Estimated by a model fitted to DFT

We ran ML-HSE06 on La on Sn's site next to Na on Sn's site in litharge-type SnO (remark: shallow levels aren't counted) and found that its transition level above valence band (0/-2) is 0.61 eV.
When an extra, interstitial F atom beside Ti in place of one Hf atom in Hf0.5Zr0.5O2 in hafnia's polar orthorhombic form, with Hf and Zr in alternate (001) planes is calculated with ML-estimated HSE06, the binding energy (positive if they attract) (Ti_Hf(-1) + F_i(-1) → Ti_Hf–F_i(-2)) is 0.06 eV.